{"compound": "TbInF₄", "space_group": "P3m1, no. 156", "method": "ML-r2SCAN meta-GGA", "remark": "4f levels left out", "predicted direct-gap volume deformation potential a_V [eV]": 2.35}
{"compound": "KNaMgO₂", "space_group": "C2/c, no. 15", "method": "ML-r2SCAN meta-GGA", "predicted direct-gap volume deformation potential a_V [eV]": -5.80}
{"compound": "Mn₂Tl₃V₂P₁₂O₃₆", "space_group": "Pm, no. 6", "method": "ML-r2SCAN+U", "predicted direct-gap volume deformation potential a_V [eV]": 0.85}
{"compound": "Al₂P₃N₇", "space_group": "P-42₁m, no. 113", "method": "ML-r2SCAN meta-GGA", "predicted direct-gap volume deformation potential a_V [eV]": -3.09}
{"compound": "GeSn₂O₆", "space_group": "P4₂/mnm, no. 136", "method": "ML-r2SCAN meta-GGA", "predicted direct-gap volume deformation potential a_V [eV]": -10.53}
{"compound": "CaSiSO₆", "space_group": "P312, no. 149", "method": "ML-r2SCAN meta-GGA", "predicted direct-gap volume deformation potential a_V [eV]": -5.79}
{"compound": "CaLa₂Nb₂N₆", "space_group": "I4/mmm, no. 139", "method": "ML-r2SCAN meta-GGA", "predicted direct-gap volume deformation potential a_V [eV]": 0.99}
{"compound": "Cr₅O₁₂", "space_group": "P2₁3, no. 198", "method": "ML-r2SCAN+U", "predicted direct-gap volume deformation potential a_V [eV]": -0.20}
{"compound": "CaCrF₅", "space_group": "P2₁/c, no. 14", "method": "ML-r2SCAN+U", "predicted direct-gap volume deformation potential a_V [eV]": -1.34}
{"compound": "CsLiI₂", "space_group": "Cmcm, no. 63", "method": "ML-r2SCAN+rVV10", "predicted direct-gap volume deformation potential a_V [eV]": -1.87}
{"compound": "Sr2Ag2TeSeI2", "space_group": "P212121", "method": "ML-r2SCAN meta-GGA", "predicted direct-gap volume deformation potential a_V [eV]": -1.27}
{"compound": "BaPbNaF₇", "space_group": "P2₁/c, no. 14", "method": "ML-r2SCAN meta-GGA", "predicted direct-gap volume deformation potential a_V [eV]": -1.16}
{"compound": "Ba₆MgFe₆Cu₄O₁₈", "space_group": "P2₁/c, no. 14", "method": "ML-r2SCAN meta-GGA", "predicted direct-gap volume deformation potential a_V [eV]": -0.24}
{"compound": "BiHgO₂F", "space_group": "P4mm, no. 99", "method": "ML-r2SCAN meta-GGA", "predicted direct-gap volume deformation potential a_V [eV]": 0.00}
{"compound": "RbYI₃", "space_group": "P2₁, no. 4", "method": "ML-r2SCAN+U+rVV10", "predicted direct-gap volume deformation potential a_V [eV]": 0.92}
{"compound": "MgBi4S7", "space_group": "P21/m", "method": "ML-r2SCAN+rVV10", "predicted direct-gap volume deformation potential a_V [eV]": 0.98}
{"compound": "C₈H₉IO₂", "space_group": "Cmc2₁, no. 36", "method": "ML-r2SCAN+rVV10", "predicted direct-gap volume deformation potential a_V [eV]": 1.41}
{"compound": "TlIn2F7", "space_group": "Cmmm", "method": "ML-r2SCAN+rVV10", "predicted direct-gap volume deformation potential a_V [eV]": -0.75}
{"compound": "RaBiCuTe3", "space_group": "P21/m", "method": "ML-r2SCAN+rVV10", "predicted direct-gap volume deformation potential a_V [eV]": -2.53}
{"compound": "Pb2CrVO6", "space_group": "P21/c", "method": "ML-r2SCAN+U", "predicted direct-gap volume deformation potential a_V [eV]": 2.06}
{"compound": "LaInTe₃", "space_group": "P2₁/m, no. 11", "method": "ML-r2SCAN+rVV10", "predicted direct-gap volume deformation potential a_V [eV]": 0.99}
{"compound": "MgGa₂SnN₄", "space_group": "I-42m, no. 121", "method": "ML-r2SCAN meta-GGA", "predicted direct-gap volume deformation potential a_V [eV]": -5.12}
{"compound": "LaFeMo₂O₈", "space_group": "P-3m1, no. 164", "method": "ML-r2SCAN+U", "predicted direct-gap volume deformation potential a_V [eV]": 1.61}